Surrogate-model predictions

estimated r2SCAN+rVV10 predicts that the LiYF$_4$(112)/Pt$_3$Sn(111) interface (remark: this method failed a lab check: a work of adhesion's change between two substrates) has an interface separation energy of 0.4 J/m2. estimated r2SCAN+rVV10 predicts that I4/mmm NbPd3(101) on P42/nmc HfO2(101) (remark: this method failed a lab check: work of separation) has a work of separation per unit area of 2.1 J/m2. estimated r2SCAN+rVV10 gives Pm-3m PrHg(110) on Pm-3m TiIr3(111) a work of separation per unit area of 3.2 J/m2. estimated r2SCAN+rVV10 predicts that SrO$_2$(001) with a ThOSe(001) overlayer has a work of separation per unit area of 0.4 J/m2. estimated r2SCAN+rVV10 gives CaTiO$_3$(001) with a Nb$_3$Te(110) overlayer (remark: this method failed a lab check: work of separation) a work of separation per unit area of 2.4 J/m2. estimated r2SCAN+rVV10 predicts that Fd-3m LaNi2(110) on I-42d CuGaS2(110) (remark: this method failed a lab check: work of separation) has a work of separation per unit area of 2.1 J/m2. estimated r2SCAN+rVV10 gives P63/mmc Co(10-10) on I41md NbAs(001) a work of separation per unit area of 4.3 J/m2. estimated r2SCAN+rVV10 predicts that Fm-3m ZrB12(100) on Pnma Ni2Ge(001) has a work of separation per unit area of 4.1 J/m2. estimated r2SCAN+rVV10 gives I4/mcm Ta2Ni(101) on Pm-3m NdCd(100) a work of separation per unit area of 3.6 J/m2. estimated r2SCAN+rVV10 gives CdSiAs$_2$(101) with a CuAlTe$_2$(001) overlayer a work of separation per unit area of 0.7 J/m2. estimated r2SCAN+rVV10 gives Na(110) with an YH$_2$(111) overlayer a work of separation per unit area of 0.5 J/m2. estimated r2SCAN+rVV10 gives PbClF(001) with an YIr$_2$(100) overlayer (remark: this method failed a lab check: work of separation) a work of separation per unit area of 0.9 J/m2. estimated r2SCAN+rVV10 predicts that Pt$_2$Si$_3$(0001) with a NiSi(001) overlayer has a work of separation per unit area of 2.8 J/m2. estimated r2SCAN+rVV10 gives the BaO(001)/Ta(110) interface (remark: this method failed a lab check: a work of adhesion's change between two substrates) an interface separation energy of 1.5 J/m2. estimated r2SCAN+rVV10 gives KO(010) with a PdSb$_2$(100) overlayer (remark: this method failed a lab check: work of separation) a work of separation per unit area of 0.5 J/m2. estimated r2SCAN+rVV10 gives NbC(100) with a cubic TaN(100) overlayer a work of separation per unit area of 3.9 J/m2. estimated r2SCAN+rVV10 gives InI(010) with a tetragonal HfO$_2$(100) overlayer a work of separation per unit area of 0.6 J/m2. estimated r2SCAN+rVV10 gives PbTi$_3$O$_7$(001) with a cubic ZnS(111)B overlayer a work of separation per unit area of 1 J/m2. estimated r2SCAN+rVV10 gives CuAu(001) with a ZrSi$_2$(021) overlayer a work of separation per unit area of 3.2 J/m2. estimated r2SCAN+rVV10 gives the graphite-structured C(0001)/Hf(0001) interface (remark: this method failed its lab check) an interface separation energy of 1.1 J/m2. estimated r2SCAN+rVV10 gives I4122 CdAs2(100) on Pnma Ca2Ge(001) a work of separation per unit area of 1.7 J/m2. estimated r2SCAN+rVV10 predicts that the LaPO$_4$(001)/Ag(001) interface (remark: this method failed a lab check: a work of adhesion's change between two substrates) has an interface separation energy of 0.6 J/m2. estimated r2SCAN+rVV10 gives Fd-3m YIr2(100) on P63/mmc Li3As(0001) (remark: this method failed a lab check: work of separation) a work of separation per unit area of 1.8 J/m2. estimated r2SCAN+rVV10 predicts that the BeAl$_2$O$_4$(101)/Na(110) interface (remark: this method failed a lab check: a work of adhesion's change between two substrates) has an interface separation energy of 0.9 J/m2. estimated r2SCAN+rVV10 predicts that RbHoS$_2$(10$\bar{1}$1) with a δ-NbN(100) overlayer (remark: this method failed a lab check: work of separation) has a work of separation per unit area of 0.7 J/m2. estimated r2SCAN+rVV10 predicts that ScAl$_3$(100) with a PdCoO$_2$(0001) overlayer has a work of separation per unit area of 5.5 J/m2. estimated r2SCAN+rVV10 gives the RhSi(001)/Ca(001) interface (remark: this method has passed no lab check, and failed one on pairs that react) an interface separation energy of 2.4 J/m2. estimated r2SCAN+rVV10 gives bcc W(110) with a Ta$_2$C(0001) overlayer a work of separation per unit area of 6 J/m2. estimated r2SCAN+rVV10 predicts that the V-terminated SrVO$_3$(001)/Sr(001) interface (remark: this method has passed no lab check, and failed one on pairs that react) has an interface separation energy of 2.5 J/m2. estimated r2SCAN+rVV10 gives Ag$_3$AsS$_4$(010) with a Pd$_3$Te$_2$(110) overlayer (remark: this method failed a lab check: work of separation) a work of separation per unit area of 0.9 J/m2. estimated r2SCAN+rVV10 predicts that AgI(110) with a TiRu(110) overlayer (remark: this method failed a lab check: work of separation) has a work of separation per unit area of 1.6 J/m2. estimated r2SCAN+rVV10 predicts that Li$_2$S(110) with a Bi$_2$O$_2$Se(103) overlayer has a work of separation per unit area of 0.7 J/m2.